Estimates, from a fitted model

For each compound: ML-estimated bandgap [eV]; ML-estimated formation enthalpy [eV/atom]
BiFe0.92Ni0.08O3 (R3c) = 2.25 -1.48
MnSr(GeN2)2 = 2.26 -0.59
Na3WCl0.35Br0.65O4 = 4.82 -2.21
Ru0.97Ir0.03O2 = 0.58 -1.07
W3Gd2O12 = 4.44 -2.73
Al0.99Cd0.01Sb0.98Te0.02 = 1.67 -0.25
Cu3Ta2O8 = 2.53 -2.01
Tl2Sb3Se3Cl5 = 2.11 -0.70
AgNiCd2AlSe5 = 1.47 -0.60
Lu0.8Pr0.2VO4 = 3.57 -3.13
K4.75Na0.25O3 = 2.65 -1.30
Sn2Au2O7 = 2.29 -1.02
Tl3Tm4Tb3S15 = 1.87 -1.78
Hg0.04Cd0.96Al2Se4 = 2.94 -0.97
CrSbO3 = 1.98 -1.89
Al0.03Ga0.97P = 2.27 -0.53